Surrogate-model predictions

## P-3m1 CaMg2N2(0001) on Fm-3m Tl2PtCl6(111)
ML-r²SCAN+rVV10 results
interface separation energy: 0.88 J/m^2